the (0001) ordered Ta0.125Nb0.875N2 surface (space group P-3m1, No. 164) was studied in ML-DFT-r2SCAN, where its surface energy γ equals 0.65 J/m^2.
Within ML-DFT-r2SCAN, the (01-15) TbHf2Zr9 surface (space group R-3m, No. 166) is found to have a surface energy γ of 1.71 J/m^2.
Within ML-DFT-r2SCAN, the (130) Ti4CN surface (space group Cmcm, No. 63) is found to have a surface energy γ of 2.12 J/m^2.
Within ML-DFT-PBEsol, the (010) Au6AlSi surface (space group P2/c, No. 13) is found to have a surface energy γ of 0.88 J/m^2.
the (110) LaCoSi3 surface (space group I4mm, No. 107) was studied in ML-r2SCAN+rVV10, where its surface energy γ equals 1.60 J/m^2.
the (320) Na2MgZnP2 surface (space group Pna2_1, No. 33) was studied in ML-DFT-r2SCAN, where its surface energy γ equals 0.60 J/m^2.
The (100) surface of Ru3Ge4Al3 (space group Im-3m) was studied in ML-DFT-r2SCAN, where its surface energy γ equals 1.35 J/m^2.
Within ML-DFT-r2SCAN, the (001) NbW2B surface (space group Pmmn, No. 59) is found to have a surface energy γ of 3.50 J/m^2.
the (131) Ti2Co7 surface (space group Fmmm, No. 69) was studied in ML-DFT-r2SCAN, where its surface energy γ equals 2.46 J/m^2.
Within ML-DFT-r2SCAN, the (100) surface of CaNbVIr2 (space group P-421m) is found to have a surface energy γ of 1.92 J/m^2.
the (100) C14H19BO4 surface (space group P2_1, No. 4) was studied in ML-DFT-r2SCAN, where its surface energy γ equals 0.05 J/m^2.
the (001) Ba2Zn3In5 surface (space group P-4m2, No. 115) was studied in ML-DFT-r2SCAN, where its surface energy γ equals 0.79 J/m^2.